formula  space group  case  theory  remark  result
LuLaO3  Ibca  -  ML-DFT-HSE06  -  predicted band gap 5.05 eV
InAs0.625Sb0.375/ZnS0.8125Te0.1875 heterojunction, coherently strained to (001)-oriented In0.6875Ga0.3125As  -  -  ML-HSE06 + spin-orbit coupling  this method failed a lab check  hole barrier from the first layer into the second 1.03 eV
Ti3Ag electrode on amorphous HfO2  -  -  ML-DFT-r2SCAN  a learned potential made the glass; this method failed a lab check  effective work function 3.58 eV
Sr3ZnGa8(SeO3)16  P1  -  ML-DFT-HSE06  -  formation energy -1.32 eV/atom
Ba19Ca7AlAg6Ir28  R-3m  -  ML-DFT-r2SCAN  -  formation energy -0.33 eV/atom
MgCdSe2  I-42d  temperature: 300  ML-DFT-r2SCAN  -  mean lattice thermal conductivity with one isotope of each element at 300 K by the Boltzmann equation in r2SCAN 6.2 W/(m K)
Hf4CuSi4 on 6H-SiC(0001)  -  -  ML-DFT-r2SCAN  -  interface energy 1.73 J/m²
R-3m Bi2Te3 (0001) on I-42d CuAlSe2 (101)  -  -  ML-r²SCAN+rVV10  this method failed a lab check  work of separation 0.23 J/m²
SrMn(VO4)2  C2/m  -  ML-r²SCAN+U  without LO-TO splitting  highest zone-center phonon 966 cm-1
Mg4OTe3 (110)  Pmn2_1  from the bulk band edges  ML-DFT-r2SCAN  -  ionization potential 5.81 eV
Fm-3m PtS (110) with a F-43m InSb (100) overlayer, coincidence cell 2  -  -  ML-r²SCAN+rVV10 with HSE06 band edges  -  valence offset (film less substrate) 0.65 eV
Si2PdN  Cmcm  -  ML-DFT-r2SCAN  -  resistivity at 300 K 23.8 μΩ cm
a-In-Nb-O (cation ratio In:Nb = 56:44)  -  -  ML-r²SCAN+rVV10  a learned potential made the glass  density 5.83 g/cm³
C4H6AgN3  I-42d  -  ML-r²SCAN+rVV10  -  hole mass 3.9 m_e
V2Hf2C3 (001)  Pm  -  ML-RPBE  -  adsorption energy of N by RPBE -1.91 eV
a-(Ti0.69Zr0.31)O2  -  -  ML-r²SCAN+rVV10  a learned potential made the glass  density 4.47 g/cm³
Fd-3m MgAl2O4(100) on I-42d CuInS2(101)  -  -  ML-r²SCAN+rVV10 with HSE06 band edges  -  valence offset (film less substrate) -3.42 eV
TaB (111) covered by Tl (0001)  -  -  ML-r²SCAN+rVV10  this method failed a lab check  work of separation 1.68 J/m²
Fe3Ti(PO4)6  R3  -  ML-r²SCAN+U  -  plasma frequency 0.48 eV
Zr6FeAl2 on GaN (000-1)  -  -  ML-r²SCAN with HSE06 band edges  this method failed a lab check  electron barrier 0.43 eV
Ba3NiW2O9  C2  -  ML-r²SCAN+U and HSE06  -  electronic permittivity 5.07
Fe2Ni6B  Fm-3m  -  ML-DFT (LDA)  -  bulk modulus 235 GPa
amorphous Si83Ta17 oxide  -  -  ML-DFT-r2SCAN  a learned potential made the glass  predicted gap with tail states 4.41 eV
Cu3SbS3  P2_13  -  ML-r²SCAN+rVV10  -  hole mass 2.40 m_e